crystal & functional & remark & ideal work of separation (W_sep) [J/m^2] \\
\hline
D03 LaMg3(110) on orthorhombic GdScO3(100) & ML-r2SCAN+rVV10 & this method failed a lab check & 1.59 \\
rhombohedral SmSI(0001) on orthorhombic SrCO3(001) & ML-r2SCAN+rVV10 & this method failed a lab check & 0.22 \\
P42/mnm CrO2(100) on P63mc GaN(11-20) & ML-r2SCAN+rVV10 & this method failed a lab check & 1.53 \\
full-Heusler Co2FeAl(110) on orthorhombic Nb5B6(010) & ML-r2SCAN+rVV10 & this method failed a lab check & 4.55 \\
rhombohedral GeSb2Te4(0001) on rhombohedral Bi2GeTe4(0001) & ML-r2SCAN+rVV10 & this method failed a lab check & 0.33 \\
Pmmn Cu3Ge(100) on P4/mmm MnPd(110) & ML-r2SCAN+rVV10 & this method failed a lab check & 2.84 \\
monoclinic SrBi2O4(100) on tetragonal ZnGa2S4(100) & ML-r2SCAN+rVV10 & this method failed a lab check & 0.13 \\
cubic Ta3Al2C(110) on cubic ZnGa2O4(111) & ML-r2SCAN+rVV10 & this method failed a lab check & 3.67 \\
hexagonal InGaO3(0001) on tetragonal CuGaSe2(101), coincidence cell 2 & ML-r2SCAN+rVV10 & this method failed a lab check & 0.76 \\
I41md NbP(001) on R3m BaTiO3(11-20) & ML-r2SCAN+rVV10 & this method failed a lab check & 2.27 \\
rhombohedral AgInO2(01-12) on tetragonal SrHCl(001) & ML-r2SCAN+rVV10 & this method failed a lab check & 0.49 \\
Fd-3m Si(100) on Pm-3m SrTiO3(110) & ML-r2SCAN+rVV10 & this method failed a lab check & 1.63 \\
tetragonal TiAlN2(001) [rock salt (100)] on orthorhombic MgTi2O5(001) & ML-r2SCAN+rVV10 & this method failed a lab check & 2.09 \\
rhombohedral SrSn2As2(0001) on cubic ZnS(110) & ML-r2SCAN+rVV10 & this method failed a lab check & 0.30 \\
cubic CdF2(110) on orthorhombic perovskite NdInO3(001), coincidence cell 2 & ML-r2SCAN+rVV10 & this method failed a lab check & 1.66 \\
tetragonal FePt(101) on rhombohedral CaCN2(01-12) & ML-r2SCAN+rVV10 & this method failed a lab check & 0.98 \\
tetragonal Ba3SiO5(001) on orthorhombic LaGaO3(001), coincidence cell 4 & ML-r2SCAN+rVV10 & this method failed a lab check & 1.59 \\
P2/c GdTaO4(010) on P212121 BaSiO3(001) & ML-r2SCAN+rVV10 & this method failed a lab check & 0.90 \\
Pnma LaAsTe(001) on P-4m2 Ga2AsP(001) [zincblende (100)] & ML-r2SCAN+rVV10 & this method failed a lab check & 0.95 \\
I4/m Ti4O5(100) on Pm-3m BaZrO3(100) & ML-r2SCAN+rVV10 & this method failed a lab check & 2.19 \\
trigonal CaMg2Bi2(0001) on tetragonal MnPd(101) & ML-r2SCAN+rVV10 & this method failed a lab check & 1.62 \\
tetragonal NbP(001) on hexagonal CdS(11-20) & ML-r2SCAN+rVV10 & this method failed a lab check & 2.37 \\
tetragonal Ba2PbO4(001) on cubic CaTe(100) & ML-r2SCAN+rVV10 & this method failed a lab check & 0.80 \\
orthorhombic LaRh(010) on cubic pyrochlore Ca2Nb2O7(110) & ML-r2SCAN+rVV10 & this method failed a lab check & 1.36 \\